ML-r2SCAN predicts that BaSrPdPt [Amm2] has a plasma frequency of 0.99 eV.

ML-r2SCAN predicts that tetragonal intermetallic HgIn₁₂Bi₃ [P4/mmm] has a plasma frequency of 6.19 eV.

ML-r2SCAN+rVV10 predicts that Co16SiGe7Te40 [Pmma] has a plasma frequency of 1.18 eV.

ML-r2SCAN gives orthorhombic intermetallic LaZnAl [Ima2] a plasma frequency of 2.09 eV.

ML-r2SCAN predicts that hexagonal W₉AgNiNa₄N₁₇ [P-6] has a plasma frequency of 1.53 eV.

ML-r2SCAN predicts that Rh5ZnAl4 [P4/mmm] has a plasma frequency of 4.50 eV.

ML-r2SCAN gives Ca24ZrFe3Cu12Mo [Im-3] a plasma frequency of 1.66 eV.

ML-r2SCAN predicts that hexagonal strontium hafnium tantalum nitride Sr₂HfTa₆N [P-62c] has a plasma frequency of 3.05 eV.

ML-r2SCAN predicts that Ba4Ir3O10 [Cmce] has a plasma frequency of 0.84 eV.

ML-r2SCAN gives rhombohedral Sr₂Zn₂CuSb₄Ir [R3m] a plasma frequency of 3.36 eV.

ML-r2SCAN gives orthorhombic intermetallic AgPd₅ [Cmmm] a plasma frequency of 5.59 eV.

ML-r2SCAN predicts that rhombohedral strontium bismuth indium oxide SrBiIn₄O₈ [R3m] has a plasma frequency of 1.85 eV.

ML-r2SCAN+D4, from the Fermi surface gives hexagonal neptunium sulfide Np₂S₃ [P-6m2] a mean plasma frequency of 0.44 eV.

ML-r2SCAN predicts that rhombohedral Sn₂Ni₆In₃NbTiEr₁₅ [R-3m] has a plasma frequency of 1.74 eV.

ML-r2SCAN predicts that orthorhombic Sc₅Si₂Se₂ [Cmce] has a plasma frequency of 1.94 eV.

ML-r2SCAN gives cubic intermetallic Rh₃Sn [Pm-3m] a plasma frequency of 4.66 eV.

ML-r2SCAN gives ScAuIrZn [F-43m] a plasma frequency of 6.31 eV.

ML-r2SCAN gives orthorhombic intermetallic InRu₃Cu [Cmmm] a plasma frequency of 4.05 eV.

ML-r2SCAN predicts that hexagonal scandium nickel boride ScNi₂B [P6₂22] has a plasma energy in r2SCAN of 1.37 eV.

ML-r2SCAN predicts that Pd5Au4Sn [P-4m2] has a plasma frequency of 5.12 eV.

ML-r2SCAN gives tetragonal intermetallic Ba₂AuIn₃Ag₄ [P-4m2] a plasma frequency of 4.30 eV.

ML-r2SCAN gives hexagonal intermetallic Mg₅Mn₂Ni₃Sn₅ [P6₃/mmc] a plasma frequency of 2.99 eV.

ML-r2SCAN+rVV10 predicts that NiPd3Cu3H3 [I4mm] has a plasma frequency of 4.94 eV.

ML-r2SCAN predicts that Sr3WB3 [Cmcm] has a plasma frequency of 2.31 eV.